Estimates from a network trained on simulations for possibly hypothetical materials.

ML-HSE06 + SOC gives In0.125Ga0.875Sb/CdTe on Hg0.5Mg0.5Se(001) (remark: this method failed a lab check) a conduction band discontinuity ΔE_c (positive if higher in CdTe) of 0.1 eV.

ML-r2SCAN+rVV10 with HSE06 band edges predicts that a native Fr interstitial in FrNaSr5In2TeSe6 [P4/nmm, no. 129] (remark: further charges may be stable) has a (1+/0) thermodynamic transition level above the valence band edge of 1.0 eV.